ML-r²SCAN+rVV10 with HSE06 band edges predicts that In(101) on top of fluorite-structured ThO₂(110) has an electron barrier of 2.46 eV.

ML-r²SCAN+rVV10 with HSE06 band edges gives Sb(0001) on top of scheelite-structured BaWO₄(101) an electron barrier of 3.63 eV.

ML-r²SCAN+rVV10 with HSE06 band edges gives Pd(001) on SrO(001) (rock salt structure) an electron barrier of 2.67 eV.

ML-r²SCAN+rVV10 with HSE06 band edges predicts that Ni(001) on top of rhombohedral perovskite-structured LaAlO₃(112̄0) has an electron barrier of 1.64 eV.

ML-r²SCAN+rVV10 with HSE06 band edges predicts that Pb(001) on MgCO3(10−14) (calcite structure) has an electron barrier of 2.44 eV.

ML-r²SCAN+rVV10 with HSE06 band edges predicts that Li(110) on top of wurtzite-structured ZnO(101̄0) has an electron barrier of -0.33 eV.

ML-r²SCAN+rVV10 with HSE06 band edges gives Pd(001) on top of HfO₂(210) (polar orthorhombic hafnia type) an electron barrier of 3.30 eV.

ML-r²SCAN+rVV10 with HSE06 band edges predicts that Sn(100) on top of cubic perovskite-structured KTaO₃(110) has an electron barrier of -0.53 eV.